{"compound": "CuIr2O4", "space_group": "Fd-3m", "method": "ML-r²SCAN+rVV10", "bulk modulus [GPa]": 202}
{"compound": "Zn0.3125Mg0.6875S0.625Se0.375/Ge interface (substrate: GaAs(001))", "method": "ML-HSE06 + spin-orbit coupling", "remark": "this method failed a lab check", "electron barrier from the first layer into the second [eV]": -0.27}
{"compound": "CdYAsSe", "space_group": "R3m", "system": "point defect As_Se, in the growth limit that most favours this defect", "method": "ML-r²SCAN+rVV10 with HSE06 band edges", "remark": "further charges may be stable", "formation energy with Fermi level in mid gap [eV]": -0.07}
{"compound": "LuGdO2(O2)", "space_group": "Cm", "system": "(010) surface", "method": "an ML model of the study of adsorption in HSE06+D4 (starting from r²SCAN's structures)", "adsorption energy of F by HSE06+D4 [eV]": -0.21}
{"compound": "P63/mmc Ru(10-11) on P2/c InNbO4(110)", "method": "ML-r²SCAN+rVV10 with HSE06 band edges", "remark": "this method failed a lab check", "electron barrier [eV]": 1.41}
{"compound": "Zn2Ge2AsP3", "space_group": "C2", "system": "point defect O_As, in the growth limit that most favours this defect", "method": "ML-r²SCAN with HSE06 band edges", "remark": "further charges may be stable", "formation energy with Fermi level in mid gap [eV]": 2.01}
{"compound": "AgIn2AsSe2", "space_group": "I-4m2", "method": "ML-QSGW", "estimated band gap [eV]": 0.83}
{"compound": "CsLaSiO4", "space_group": "P21/c", "method": "ML-r²SCAN", "static dielectric constant": 12.4}